ML-hybrid DFT (HSE06) predicts that Ba1 Mg1 Mn1 Te3 (Cmcm, No. 63) has a predicted bandgap of 1.95 eV.

ML-DFT (r2SCAN) gives beta-lutetium pyrosilicate a shear modulus of elasticity of 68 GPa.

ML-DFT (r2SCAN) gives Ga4AsP3 (R-3) (at 300 K) a phonon thermal conductivity of the isotopically pure crystal of 37 W/m-K.

ML-DFT (PBEsol) gives Co1 Ga3 Mo6 Pt6 (Pmmm, No. 47) a bulk modulus K of 253 GPa.

ML-DFT (r2SCAN) predicts that the (001) surface of As2 P1 Sr1 (P-1, No. 2) has a surface energy γ of 0.53 J/m².

ML-DFT (r2SCAN) gives a WSi2 contact on AlGaAs2 (001) an interface energy of 2.10 J/m².

ML-DFT (r2SCAN) predicts that amorphous Y19.7Si11.2Al3.3Ti3O62.8 (remark: a learned potential made the glass) has an energy of formation per atom of -3.44 eV/atom.

ML-DFT (r2SCAN) gives Ge1 In1 Ti6 (P-6m2, No. 187) an E_form of -0.31 eV/atom.

ML-HSE06 + SOC predicts that the GaSb–Ga0.1875Al0.8125Sb heterointerface, coherently strained to (001)-oriented In0.6875Ga0.3125As (remark: this method failed a lab check) has a VBM of GaSb relative to Al0.8125Ga0.1875Sb of 0.37 eV.

ML-r²SCAN+rVV10 gives amorphous (Al2O3)0.73(P2O5)0.27 (remark: a learned potential made the glass) an elastic modulus (E) of 109 GPa.

ML-PBEsol + SOC predicts that Sb2 Se1 (Cmcm, No. 63) has a bulk resistivity at room temperature of 26.5 uOhm cm.

ML-r²SCAN+rVV10 predicts that Ba18 I9 Sb2 Sc1 Te6 (I4mm, No. 107) has a predicted bandgap of 0.00 eV.

ML-r²SCAN with HSE06 band edges gives a RuB2 contact on diamond (111) (remark: this method failed a lab check) an n-SBH of 4.60 eV.

ML-r²SCAN+rVV10 gives the Au (111)–Y2SiO5 (001) (X2 oxyorthosilicate type) interface (remark: this method failed a lab check) a work of interfacial separation per unit area of 0.77 J/m².

ML-DFT (r2SCAN) gives a neutral Mo vacancy in WMo2Ni3Pd3 (Pmmn) (Mo-rich) an E_f of 2.17 eV.

ML-r²SCAN+rVV10 with HSE06 band edges predicts that CoAl(110) on TiO2(101) (anatase structure) has an n-SBH of 0.14 eV.